# Values estimated by a neural network (not calculations)

ML-r2SCAN gives K3YPa3F21 [P21] a F_vib including zero-point energy at 100 K of 40.1 meV per atom.
ML-r2SCAN gives Pb2ZnWO6 [P21/c] a F_vib including zero-point energy at 100 K of 48.6 meV per atom.
ML-r2SCAN+rVV10 gives Fr2RbNbTe4 [I-42m] a F_vib including zero-point energy at 100 K of 1.2 meV per atom.
ML-r2SCAN+rVV10 predicts that CsKTeCl6 [I-4m2] has a F_vib including zero-point energy at 100 K of 13.5 meV per atom.
ML-r2SCAN predicts that Mg2Re2MoN4O2 [P63mc] has a F_vib including zero-point energy at 100 K of 79.0 meV per atom.
ML-r2SCAN gives Ca3Mg2Cu2P4 [P-3m1] a F_vib including zero-point energy at 100 K of 37.0 meV per atom.
ML-r2SCAN+rVV10 gives Cu(NH3)2Cl [C2/c] a F_vib including zero-point energy at 100 K of 206.2 meV per atom.
ML-r2SCAN predicts that YTa3W3N10 [P2] has a F_vib including zero-point energy at 100 K of 75.8 meV per atom.
ML-r2SCAN predicts that SrCaAs2O7 [P-1] has a F_vib including zero-point energy at 100 K of 68.0 meV per atom.
ML-r2SCAN+rVV10 gives Ba2SrAs [R3m] a F_vib including zero-point energy at 100 K of 1.7 meV per atom.
ML-r2SCAN gives Bi6RuO12 [P-1] a F_vib including zero-point energy at 100 K of 44.7 meV per atom.
ML-r2SCAN gives Ba4Ti3O10 [Pbca] a F_vib including zero-point energy at 100 K of 53.9 meV per atom.
ML-r2SCAN predicts that BaLuF5 [P-1] has a F_vib including zero-point energy at 100 K of 38.9 meV per atom.
ML-r2SCAN+rVV10 predicts that CaIn2As2 [R-3m] has a F_vib including zero-point energy at 100 K of 19.8 meV per atom.
ML-r2SCAN predicts that LiTiBiPb2SeO5 [R3m] has a F_vib including zero-point energy at 100 K of 43.0 meV per atom.
ML-r2SCAN+U predicts that HfCrO4 [R-3m] has a F_vib including zero-point energy at 100 K of 69.3 meV per atom.
ML-r2SCAN+U predicts that Sr2Ca4Mn3F18 [P2/m] has a F_vib including zero-point energy at 100 K of 41.6 meV per atom.
ML-r2SCAN+rVV10 predicts that Zn2TeS [P3m1] has a F_vib including zero-point energy at 100 K of 24.8 meV per atom.
ML-r2SCAN+rVV10 predicts that Al2GaAg3O6 [P21/m] has a F_vib including zero-point energy at 100 K of 66.6 meV per atom.
ML-r2SCAN predicts that Sr3HfTiP2RuO14 [C2/c] has a F_vib including zero-point energy at 100 K of 74.1 meV per atom.
ML-r2SCAN predicts that HfCuSn [P63mc] has a F_vib including zero-point energy at 100 K of 18.8 meV per atom.
ML-r2SCAN gives SnF4 [P21/m] a F_vib including zero-point energy at 100 K of 52.2 meV per atom.
ML-r2SCAN+rVV10 predicts that KMgCl3 [P63/mmc] has a F_vib including zero-point energy at 100 K of 23.7 meV per atom.
ML-r2SCAN predicts that TlGa7 [P-43m] has a F_vib including zero-point energy at 100 K of 12.5 meV per atom.